Approximate values from a learned model for materials that may not exist

Compound	Space group	Case	Method	Result
triclinic Ba8La4AlGa3Se20	P-1, no. 2	-	ML-r²SCAN+rVV10	vibrational free energy at 1000 K -484 meV/atom
rhombohedral Gd2MgTiO6	R3, no. 146	at 300 K	ML-r2SCAN	c-axis phonon thermal conductivity k_ph 4.5 W m-1 K-1
rhombohedral BaZn2V2O8	R3m, no. 160	-	ML-r2SCAN	spacing of the two lowest conduction bands in the spin channel of the CBM 0.02 eV
TiFe4In3	I4/mmm	(114) surface	ML-r2SCAN	mean tensile surface stress (τ_11 + τ_22)/2 1.65 N/m